Rough figures, taken from calculations and perturbed at random.

Entry for the Se-for-Si substitution in layer 1 of a-Mo0.33Si0.67/Si interface sample 1 (site 2, NN: 2 Mo + 3 Si): approximate HSE06+SOC segregation energy E_seg from the bulk = -1.74 eV.
The approximate PBE0 functional places the acceptor ionization energy (-/0) for La on Zr's site next to Si on Hf's site in HfZrO4 (Pc, an ordered alloy) at 1.43 eV.
We consider migration of the Zn_Ta–V_Ta pair in WC-type tantalum nitride, for which the approximate r2SCAN meta-GGA highest saddle-point energy for solute jumps is about 1.25 eV.
Approximate PBE0 puts the metastable (2-/-) level relative to the valence band maximum for a vacancy of N next to a vacancy of Si in β-Si3N4 (P63/m) at 2.5 eV.
Question: For a silicon-on-indium substitution paired with interstitial hydrogen in CuAu-type InGaAs2 (an ordered alloy), what is the pair binding energy (positive = bound) for Fermi level in the middle of the gap in approximate HSE06 hybrid DFT? Answer: -0.29 eV.
If you need the Schottky barrier height for electrons for a film of HfRh on InP(100) (remark: this method failed its lab check), approximate r2SCAN with HSE06 band edges gives about 0.49 eV.
This section concerns Te in place of N at the interface of Al0.25Ga0.75N on GaN(0001) (2.85×10¹⁴ per cm²), whose interface segregation energy with respect to a bulk-like site in GaN in approximate r2SCAN meta-GGA is about 0.04 eV.
